crystal & symmetry & theory & result \\
\hline
C$_2$H$_7$N$_7$O$_3$ & Fdd2 & ML-r2SCAN, quasi-harmonic to first order & mean linear thermal expansion at 300 K by r2SCAN 24.7 10⁻⁶/K \\
V$_4$FeGe$_3$ & I4/mcm & ML-r2SCAN, from the Fermi surface & mean plasma frequency 1.73 eV \\